The numbers that follow are not calculations or measurements: all are machine-learned estimates of what the specified method would give. Some random noise has been added.

For Pd at an interstitial site at the junction of VSi₂ and Ge (100) (remark: an idealized interface), the segregation energy per dopant atom at the surrogate DFT-r2SCAN level of theory is -2.40 eV.
Our surrogate DFT-r2SCAN estimate of the segregation energy (best interface site versus semiconductor bulk, negative values favour pile-up) for the Sn_Si substitutional defect sitting between the Nb film and the Si (100) surface (remark: an idealized interface) is 0.0 eV.
System: a single Al atom replacing Si at the boundary between Si (110) and a film of PtTe₂ (remark: an idealized interface); functional: surrogate DFT-r2SCAN; segregation energy (minimum dopant energy over interface sites minus its energy within the semiconductor): -1.5 eV.
Question: For Sn on the Si sublattice at the interface of Si (111) with an overlayer of Cr (bcc) (remark: an idealized interface), what is the best-site segregation energy (interface minus semiconductor interior) in surrogate DFT-r2SCAN? Answer: -0.1 eV.
For the Cu interstitial at an interface site in the RhSn₂ (relaxed from COD 1523795)/Si (111) stack (remark: an idealized interface), surrogate DFT-r2SCAN gives the best-site segregation energy as -1.6 eV.
The surrogate DFT-r2SCAN value of the interface segregation energy (lowest-energy interface site minus semiconductor bulk site) for a single Ni interstitial at the interface of SiGe (100) with an overlayer of Rh (remark: an idealized interface) is -1.3 eV.
Turning to one C atom in an interstitial position at the SiGe (110) face beneath a layer of SrSi (relaxed from COD 1538529) (remark: an idealized interface), the surrogate DFT-r2SCAN solute segregation energy (energy with the dopant at its preferred interface site less that with it in the semiconductor) amounts to -2.0 eV.
We consider the B_Ge substitutional defect at the boundary between Ge (111) and a film of CoSi₂ (remark: an idealized interface), for which the surrogate DFT-r2SCAN dopant segregation energy is about 0.30 eV.
The value we adopt for the surrogate DFT-r2SCAN minimum segregation energy (interface minus semiconductor interior, at the most favourable site) of a single Al interstitial where alpha-FeSi₂ (tetragonal) meets Si (100) (remark: an idealized interface) is -2.3 eV.
